# Output of a DFT surrogate for possibly hypothetical materials (not calculations)

BaCuNb2O7 [P2_1, no. 4], (20-1) surface plane, from the bulk band edges / ML-r2SCAN meta-GGA / ionization potential 5.83 eV
Zn8Be7PtS16 [P1, no. 1], (1-10) surface plane, from the bulk band edges / ML-HSE06 hybrid DFT / ionization potential 6.08 eV
ZnTa2(P2O7)3 [P2_1/c, no. 14], (10-2) surface plane, from the bulk band edges / ML-HSE06 hybrid DFT / ionization potential 10.57 eV
TaAgSnS2O3 [P2_1, no. 4], (100) surface plane, from the bulk band edges / ML-HSE06 hybrid DFT / ionization potential 6.57 eV
SrLaAl3O7 [Cmm2, no. 35], (001) surface plane, from the bulk band edges / ML-r2SCAN meta-GGA / ionization potential 6.35 eV
AgZnInS3 [Cm, no. 8], (30-1) surface plane, from the bulk band edges / ML-r2SCAN+rVV10 / ionization potential 5.70 eV
Sr2SbF [Cmce], (131) surface, from the bulk band edges / ML-r2SCAN+rVV10 / ionization potential 3.17 eV
C14H15BrClN3O3 [P-1], (1-10) surface, from the bulk band edges / ML-r2SCAN+rVV10 / ionization potential 5.51 eV
Ga2OF4 [P-1, no. 2], (010) surface plane, from the bulk band edges / ML-r2SCAN meta-GGA / ionization potential 9.41 eV
Sb2SeS2 [R-3m, no. 166], (10-11) surface plane, from the bulk band edges / ML-r2SCAN+rVV10 / ionization potential 5.27 eV
CrTi2O4 [I4_1/a, no. 88], (110) surface plane, from the bulk band edges / ML-HSE06 hybrid DFT / ionization potential 4.37 eV
Cs10Mo3PbF24 [P-3m1], (0001) surface, from the bulk band edges / ML-HSE06 hybrid DFT / ionization potential 4.20 eV
Sr2BiTaO6 [C2/m, no. 12], (001) surface plane, from the bulk band edges / ML-r2SCAN meta-GGA / ionization potential 3.42 eV
B4C2SeS [P4_122, no. 91], (001) surface plane, from the bulk band edges / ML-r2SCAN meta-GGA / ionization potential 5.48 eV
Cd2ZnSe3 [Imm2, no. 44], (010) surface plane, from the bulk band edges / ML-HSE06 hybrid DFT / ionization potential 6.27 eV
Mg3RuO5 [Pmma, no. 51], (211) surface plane, from the bulk band edges / ML-HSE06 hybrid DFT / ionization potential 5.23 eV
Ca2Ag2SiO5 [C2, no. 5], (201) surface plane, from the bulk band edges / ML-HSE06 hybrid DFT / ionization potential 5.33 eV
Ba2GaTaO6 [P-3m1, no. 164], (10-11) surface plane, from the bulk band edges / ML-r2SCAN meta-GGA / ionization potential 4.99 eV
Mn(OH)F [P-3m1, no. 164], (01-13) surface plane, from the bulk band edges / ML-HSE06 hybrid DFT / ionization potential 5.82 eV
KAsF6 [R-3], (11-20) surface, from the bulk band edges / ML-r2SCAN meta-GGA / ionization potential 10.23 eV
GeSnF6 [R-3, no. 148], (21-31) surface plane, from the bulk band edges / ML-r2SCAN+U / ionization potential 7.71 eV
Sn7GeS16 [P-3m1, no. 164], (0001) surface plane, from the bulk band edges / ML-r2SCAN+rVV10 / ionization potential 6.88 eV
LiFeB2O5 [P-1], (1-10) surface, from the bulk band edges / ML-HSE06 hybrid DFT / ionization potential 7.91 eV
Cd4BeO5 [I41/amd], (312) surface, from the bulk band edges / ML-HSE06 hybrid DFT / ionization potential 5.87 eV